Values estimated by a neural network (not calculations).

formula  space group  theory  phonon-limited resistivity at 300 K [μΩ cm]
CrAs2  C2/m  ML-r2SCAN  66
AlCuLi2  F-43m, cubic  ML-r2SCAN  6